The following values are all machine-learning estimates of the named functional's results, rather than calculations or measurements. Some random noise has been added.

The short answer is that the ML-estimated HSE06 hybrid DFT complex binding energy for neutral pair from neutral constituents (positive = bound) for the (Zn_Ca–Zr_i) defect complex in cubic calcium fluoride (CaF2) (No. 225) is 2.1 eV.
Within the ML-estimated HSE06 hybrid DFT approximation, the E$_{bind}$ (neutral pair from neutral constituents, energy cost of separating the pair) for the Mn–O complex (Mn$_{\mathrm{i}}$–O$_{\mathrm{i}}$) in diamond-cubic germanium takes the value 0.5 eV.
According to ML-estimated r²SCAN+rVV10, the work of separation (relaxed, with the impurity staying on whichever surface gives the lower energy) for W(110)/ZrO2(110) (polar orthorhombic hafnia structure) with an amount of N equivalent to 0.68 ML between film and substrate (remark: this method failed a lab check: a work of adhesion's change between two substrates) equals 1.5 J m-2.
Applied to the P_O-Hf_i associate in rutile (TiO2), ML-estimated HSE06 hybrid DFT gives the Eb (neutral defects, > 0 is attractive) as 0.98 eV.
ML-estimated r2SCAN meta-GGA predicts the impurity-modified work of separation for the Ti(0001)/VSi-terminated V3Si(001) (A15 type) interface after the addition of Cl at a dose of 3.7e14 cm^-2 (remark: not checked against measurements) to be 2.3 J m-2.
In the ML-estimated HSE06 hybrid DFT description of a single Cu interstitial held at a single Bi4V defect in silicon-I, the incremental binding energy (separate cluster and interstitial minus the combined complex, all neutral) is 0.8 eV.
The ML-estimated r2SCAN meta-GGA functional places the relaxed work of separation (cost per unit area of detaching the film, with the impurity on the more favourable face) for the Pt3Sn(111)/O-terminated PdCoO2(0001) (delafossite type) interface after the addition of 1.1e15 atoms/cm² of S (remark: not checked against measurements) at about 0.01 J m-2.
The ML-estimated HSE06 hybrid DFT functional places the complex binding energy for neutral pair from neutral constituents (positive means attraction) for a nearest-neighbor H_Ge–Ag_i pair in zincblende Si0.5Ge0.5 (an ordered alloy) at about 3.1 eV.
ML-estimated r2SCAN meta-GGA dopant segregation energy (positive if the dopant prefers the semiconductor interior to every interface site) for a single C interstitial located at the Ge(100)/amorphous Al2Si2O7 boundary (remark: an idealized interface; a learned potential made the glass): -2.96 eV.
In this work, the pairing energy for neutral pair from neutral constituents (positive = bound) for interstitial H next to interstitial Ta in h-BN (P63/mmc) at the ML-estimated HSE06 hybrid DFT level is 2.6 eV.
For reference, the ML-estimated r2SCAN meta-GGA relaxed work of separation (impurity left on the energetically preferred surface) for the Ir(111)/TiN(110) (rock salt type) interface after the addition of 6.3 atoms of F per square nanometre (remark: not checked against measurements) is about 0.0 J m-2.
With exchange and correlation described by ML-estimated HSE06 hybrid DFT, the pair binding energy for neutral pair from neutral constituents (positive = bound) for the C–Re complex (Cᵢ–Re_{Ge}) in Ge is 2.6 eV.
Entry for a Pd–Nb defect pair (Pd_Hf–Nb_i) in o-HfO2 (Pca21): ML-estimated HSE06 hybrid DFT binding energy Eb for neutral pair from neutral constituents (positive means attraction) = 8.4 eV.
